Formula & Space group & Functional & Result \\
\hline
NaGa$_2$SO$_7$ & C2 & ML-HSE06 & ε$_∞$ 2.71 \\
HgMoAsPSe$_2$ & P3m1 & ML-HSE06, on the structure from r2SCAN+rVV10 & HSE06 electronic dielectric constant 13.5 \\
rubidium potassium protactinium selenide Rb$_2$KPaSe$_4$ & P2/m & ML-r2SCAN and r2SCAN+rVV10 & ε$_∞$ 4.68 \\
Si$_8$Ag$_7$Sb$_7$O$_{37}$ & R3 & ML-HSE06 & ε$_∞$ 3.23 \\
Tl2CdSO6 & P21/c & ML-HSE06 & ε$_∞$ 3.80 \\
Tl$_2$AuOCl$_5$ & Cmcm & ML-HSE06 & ε$_∞$ 4.40 \\
NaLaSiS4 & P422 & ML-HSE06 & ε$_∞$ 4.61 \\
K$_2$Sr(SeO$_4$)$_2$ & R$\bar{3}$m & ML-HSE06 & ε$_∞$ 2.59 \\